Surrogate-model predictions for possibly hypothetical materials (not calculations):

Calculations on the (111) surface of MgRuO₄ (magnesium ruthenium oxide) (space group P2/c, #13) with ML-RPBE yield an adsorption energy of CH3 by RPBE of 0.0 eV.

Calculations on the (210) surface of Cs₃RbSi₂Hg₂Te₈ (space group C2, #5) with ML-r2SCAN+rVV10 yield a surface energy of 0.3 J/m2.

With ML-RPBE, we obtain for the (111) surface of La₁₇HfTi₇Al₁₅C₃₂ (space group Cm, #8) an adsorption energy of H by RPBE of -0.9 eV.

With ML-r2SCAN+D3, we obtain for amorphous Ge27Si10As6Te25Se32 (remark: a learned potential made the glass) a formation energy of -0.1 eV/atom.

Calculations on KV₂O₄ (potassium vanadium oxide) (space group Pmmn, #59) with ML-r2SCAN, quasi-harmonic to first order yield a mean linear thermal expansion at 300 K by r2SCAN of 12 10⁻⁶/K.

Calculations on a-Te₀.₇₅Y₀.₂₅O₁.₀₉₉N₀.₅₁₇ with an ML model of a learned potential yield a density of 4.9 g/cm³.

Calculations on ZrVAs₂ (zirconium vanadium arsenide) (space group P6₃mc, #186) with ML-r²SCAN yield a plasma frequency of 2.0 eV.

With ML-r²SCAN, we obtain for DySCl (space group P2₁/c, #14) (remark: without LO-TO splitting) a highest zone-center phonon of 340 cm-1.